Machine-learning estimates, not calculations

Pbcn V2C(110) on Fm-3m Ni(100) | surrogate r2SCAN+rVV10 | work of separation 4.9 J m-2
LaH2(110) on top of InS(010) | surrogate r2SCAN+rVV10 (remark: this method failed a lab check: work of separation) | work of separation 2.2 J m-2
Nb6C5(110) on top of TaN(10-11) [P-6m2] | surrogate r2SCAN+rVV10 | work of separation 3.8 J m-2
Ru(0001) on BaO(110) (rock salt structure) | surrogate r2SCAN+rVV10 (remark: this method failed a lab check: a work of adhesion's change between two substrates) | work of separation 1.2 J m-2
P63/mmc TiSe(10-10) on R-3c AlF3(01-12) | surrogate r2SCAN+rVV10 (remark: this method failed a lab check: work of separation) | work of separation 0.6 J m-2
ScNi2(111) on top of Ti3Al(0001) | surrogate r2SCAN+rVV10 | work of separation 4.7 J m-2
AuSn(10-11) on top of SrCaSi(001) | surrogate r2SCAN+rVV10 (remark: this method failed a lab check: work of separation) | work of separation 1.8 J m-2
CuS(0001) on top of CoSn2(101) | surrogate r2SCAN+rVV10 | work of separation 1.2 J m-2
R-3m PdCoO2(01-15) on I4/mmm NbPd3(001) | surrogate r2SCAN+rVV10 | work of separation 4 J m-2
I4/mcm W2B(001) on Pm-3m RuAl(100) | surrogate r2SCAN+rVV10 | work of separation 6.3 J m-2
fcc Co(100) on top of KHgF3(100) | surrogate r2SCAN+rVV10 (remark: this method failed a lab check: work of separation) | work of separation 2.4 J m-2
VB(010) on top of CrN(100) | surrogate r2SCAN+rVV10 (remark: this method failed a lab check: work of separation) | work of separation 4.6 J m-2
PtAl(110) on top of CsCuO(100) | surrogate r2SCAN+rVV10 (remark: this method failed a lab check: work of separation) | work of separation 1.1 J m-2
TiIr3(111) on top of hexagonal MoS2(0001) | surrogate r2SCAN+rVV10 (remark: this method failed a lab check: work of separation) | work of separation 1.9 J m-2
MgH2(100) on top of KTbS2(10-14) | surrogate r2SCAN+rVV10 | work of separation 0.5 J m-2
Nb3Te(100) on top of HoS(100) | surrogate r2SCAN+rVV10 | work of separation 2 J m-2
Au(100) on top of Hf5Al3N(10-10) | surrogate r2SCAN+rVV10 | work of separation 3.7 J m-2
YCu5(10-10) on top of SnSe2(0001) | surrogate r2SCAN+rVV10 (remark: this method failed a lab check: work of separation) | work of separation 2.9 J m-2
Co2MnSi(110) on top of BeTe(110) | surrogate r2SCAN+rVV10 (remark: this method failed a lab check: work of separation) | work of separation 1.7 J m-2
ZrH2(101) on top of CdP2(100) | surrogate r2SCAN+rVV10 (remark: this method failed a lab check: work of separation) | work of separation 1.1 J m-2
Be(0001) on top of Y-terminated aluminium diboride-type YB2(11−21) | surrogate r2SCAN+rVV10 (remark: this method has passed no lab check, and failed one on pairs that react) | work of separation 1.7 J m-2
Ti6O(10-10) on top of NbBO4(110) | surrogate r2SCAN+rVV10 (remark: this method failed a lab check: work of separation) | work of separation 3.5 J m-2
Ca4As2O(001) on top of AgScO2(01-12) | surrogate r2SCAN+rVV10 | work of separation 1.1 J m-2
ZrMo2(100) on top of CaF2(110) | surrogate r2SCAN+rVV10 (remark: this method failed a lab check: work of separation) | work of separation 1.1 J m-2
Al3Sc(111) on top of FeB-type TiSi(110) | surrogate r2SCAN+rVV10 (remark: this method has passed no lab check, and failed one on pairs that react) | work of separation 2.3 J m-2
Ti5Si3(10-10) on top of ZrSiSe(001) | surrogate r2SCAN+rVV10 | work of separation 2.3 J m-2
Al(100) on top of YPt2(100) | surrogate r2SCAN+rVV10 | work of separation 3.5 J m-2
LaRh2(110) on top of BeTe(110) | surrogate r2SCAN+rVV10 (remark: this method failed a lab check: work of separation) | work of separation 1.7 J m-2
Ti3InN(100) on top of Li3NbO4(100) | surrogate r2SCAN+rVV10 (remark: this method failed a lab check: work of separation) | work of separation 2.7 J m-2
Na2O(110) on top of SiO2(100) [P4_12_12] | surrogate r2SCAN+rVV10 | work of separation 3.3 J m-2
PdGa(111) on top of YB4(100) | surrogate r2SCAN+rVV10 | work of separation 2.9 J m-2
monoclinic MoO2(010) on top of AlN(11-20) | surrogate r2SCAN+rVV10 (remark: this method failed a lab check: work of separation) | work of separation 1.9 J m-2